Ac3SnC (Pm-3m), (100) surface | ML-RPBE | RPBE ΔE_ads(*H): -0.66 eV
ScZr2As (P42/n), (110) surface | an ML model of the study of adsorption in HSE06+D4 (starting from r2SCAN's structures) | HSE06+D4 adsorption energy of carbon: 0.96 eV
Cd3BeSe4 (P-43m), Nd incorporated on the Cd sublattice | ML-hybrid DFT (HSE06) (remark: further charges may be stable; 4f levels left out) | (+/0) donor level above the valence band: 2.10 eV
zinc (0001)/carbon (111) (diamond structure) stack | ML-r2SCAN+rVV10 (remark: this method failed a lab check) | W_sep: 0.62 J m-2
TiFe/diamond (001) Schottky junction | ML-r2SCAN with HSE06 band edges (remark: this method failed a lab check) | Schottky barrier height for electrons: 3.96 eV
YCuThTe4 (P2/m), Cu migration by the vacancy mechanism, charge: 2, path: the easiest | ML-HSE06 on a learned potential's paths | barrier height for migration: 1.21 eV
Si–N–H glass (30 at.% Si, 61 at.% N and 9 at.% H, density 3.097 g/cm³) | ML-r2SCAN+rVV10 (remark: a learned potential made the glass) | energy of formation from the elements: -0.89 eV per atom
BS (R-3m), H interstitial | an ML model of the study of a defect (r2SCAN+rVV10, against HSE06's band edges) (remark: further charges may be stable) | defect formation energy at mid-gap under the most favorable growth conditions: 2.92 eV
Zn0.87In0.05Hf0.05Nb0.03O1.12 glass | ML-DFT (r2SCAN) (remark: a learned potential made the glass) | zero-frequency dielectric constant: 13.9
InGaAs2 (100) (P-4m2) [zincblende (110)]/Rb2PtS2 (001) (Immm) heterostructure | ML-r2SCAN+rVV10 with HSE06 band edges | valence band step from the substrate to the film: -0.41 eV
Hf7Nb4O24 (Pmmm) | ML-r2SCANh | ion-clamped dielectric constant: 4.83
InZn3 (I4/mmm) | ML-DFT (r2SCAN) | ρ(300 K): 8.1 μΩ·cm
Si0.75La0.25O1.875 glass | ML-DFT (r2SCAN) (remark: a learned potential made the glass) | form. energy: -3.12 eV per atom
I4/mmm Bi2O2Te(103) on R3m Sb2TeSe2(0001) | ML-r2SCAN+rVV10 (remark: this method failed a lab check) | W_sep: 0.36 J m-2
Ba3P2O8 (0001) (R-3m) on top of magnesium fluoride (100) (P42/mnm) | ML-r2SCAN+rVV10 (remark: this method failed a lab check) | W_sep: 0.20 J m-2
diiron boride (211) (I4/mcm) deposited on InGaN2 (010) (Pmc21) [wurtzite (10-10)] | ML-r2SCAN+rVV10 with HSE06 band edges (remark: this method failed a lab check) | Schottky barrier height for electrons: -0.08 eV